crystal  space group  theory  refractive index at 589 nm
FrGaS2  C2/c  ML-r2SCAN+rVV10 shifted to the HSE06 gap  2.07
AgMgTe3Y  P2_1/m  ML-r2SCAN+rVV10 shifted to the HSE06 gap  3.62
CrK2O4Rb  Fmm2  ML-r2SCAN+U shifted to the HSE06 gap  1.74
Ba2K2NpPaRb2Se8  P1  ML-r2SCAN+rVV10 shifted to the HSE06 gap  2.33
Ta3NbSi4Se2O24  P-3m1  ML-r2SCAN shifted to the HSE06 gap  1.86
Mn2Na9O7  Pca2_1  ML-r2SCAN+U shifted to the HSE06 gap  1.84
Ba3Hf2O9Os  P-3m1  ML-r2SCAN+U shifted to the HSE06 gap  2.20
Cl6Mg2V  P2_1/c  ML-r2SCAN+U+rVV10 shifted to the HSE06 gap  1.76
H8K6Ra  Fm-3m  ML-r2SCAN+rVV10 shifted to the HSE06 gap  1.67
H15C19N3O4F2  P-1  ML-r2SCAN+rVV10 shifted to the HSE06 gap  1.86
Ni4Sb4TiZr2  I-42m  ML-r2SCAN shifted to the HSE06 gap  4.96
C14H18PN3S4  P-1  ML-r2SCAN+rVV10 shifted to the HSE06 gap  1.94